Estimated by a model fitted to DFT

BeAl₂O₄(100) on a GaP(100) substrate was studied in estimated r2SCAN+rVV10, where its separation work equals 1.87 J/m^2.
Within estimated r2SCAN+rVV10, hexagonal La(0001) on a CuAlSe₂(110) substrate (remark: this method failed a lab check: work of separation) is found to have a separation work of 1.65 J/m^2.
Within estimated r2SCAN+rVV10, P21/c MoO2(100) on R-3 CaPdF6(01-12) (remark: this method failed a lab check: work of separation) is found to have a separation work of 2.57 J/m^2.
I4/m Ba2CaWO6(110) on Fm-3m NaBr(100) was studied in estimated r2SCAN+rVV10, where its separation work equals 0.73 J/m^2.